Surrogate-model predictions

orthorhombic hafnia (Pca2$_1$), chromium–titanium defect pair (Cr$_{\mathrm{i}}$–Ti$_{\mathrm{Hf}}$) by surrogate HSE06 hybrid DFT (remark: shallow levels aren't counted) → (+4/+3) CTL above the VBM 1.44 eV